Estimates, from a fitted model

Columns: ML-estimated melting point [K]; ML-estimated Vickers hardness H_V [GPa]
GeO6S2 638, 3.79
Cl3N 192, 0.53
Ga5P6Rb9Sb2 1013, 2.09
MnAgGe 988, 2.78
K4Li2MgO14Si5 1329, 5.1
CdEu2Sb2 1366, 2.30
R-3 LuBr3 1216, 0.77
Rb3SmBr6 1002, 0.381